Neural-network predictions.

MgMn3Rh4 (P2/m), Mg migration by the vacancy mechanism, path: the easiest by ML-r2SCAN on a learned potential's paths => migration barrier 1.5 eV
Rh2RuSn (I4/mmm), Rh migration by the vacancy mechanism, path: the easiest by ML-r2SCAN on a learned potential's paths => migration barrier 2.0 eV
Eu-Rh-Ti compound EuRh<sub>2</sub>Ti<sub>9</sub> (P6/mmm), Ti<sub>i</sub> migration, path: the easiest by ML-r2SCAN on a learned potential's paths => migration barrier 0.5 eV
LaLiO2 (P4/mmm), O migration by the vacancy mechanism, path: the easiest by ML-r2SCAN on a learned potential's paths => migration barrier 0.6 eV
strontium hafnium sulfide Sr<sub>2</sub>HfS<sub>4</sub> (I4/mmm), S diffusion via vacancies, ion charge: -2, path: the easiest by ML-HSE06 on a learned potential's paths => migration barrier 0.6 eV
calcium phosphide CaP<sub>2</sub> (P2<sub>1</sub>/c), Ca diffusion via vacancies, path: the easiest by ML-r2SCAN on a learned potential's paths => migration barrier 0.9 eV
N<sub>5</sub>Ge<sub>7</sub> (I4mm), Ge<sub>i</sub> migration, path: the easiest by ML-r2SCAN on a learned potential's paths => migration barrier 0.6 eV
lanthanum bismuth oxide La<sub>3</sub>BiO<sub>2</sub> (C2/m), O<sub>i</sub> migration, ion charge: -2, path: the easiest by ML-HSE06 on a learned potential's paths => migration barrier 0.9 eV
Ga (Fd-3m), Ga migration by the vacancy mechanism, path: the easiest by ML-r2SCAN on a learned potential's paths => migration barrier 0.2 eV
Ca-La-Al compound CaLa<sub>5</sub>Al<sub>3</sub> (P6<sub>3</sub>/mcm), La diffusion via vacancies, path: the easiest by ML-r2SCAN on a learned potential's paths => migration barrier 0.5 eV
Ta4AlC2S (P-6m2), Al migration by the vacancy mechanism, path: the easiest by ML-r2SCAN+rVV10 on a learned potential's paths => migration barrier 0.7 eV
Mg7Zn (P-1), Mg migration by the interstitial mechanism, path: the easiest by ML-r2SCAN on a learned potential's paths => migration barrier 0.1 eV
Ta<sub>3</sub>SiC<sub>2</sub> (P6<sub>3</sub>/mmc), Si diffusion via vacancies, path: the easiest by ML-r2SCAN on a learned potential's paths => migration barrier 1.0 eV
cadmium tin oxide Cd<sub>2</sub>SnO<sub>4</sub> (C2), Cd diffusion via vacancies, ion charge: 2, path: the easiest by ML-r2SCAN on a learned potential's paths => migration barrier 0.7 eV
CaVO(AsO4) (P21), Ca migration by the vacancy mechanism, charge: 2, path: the easiest by ML-r2SCAN on a learned potential's paths => migration barrier 2.0 eV
titanium vanadium gallium carbide TiVGaC (P6<sub>3</sub>mc), C diffusion via vacancies, path: the easiest by ML-r2SCAN on a learned potential's paths => migration barrier 3.6 eV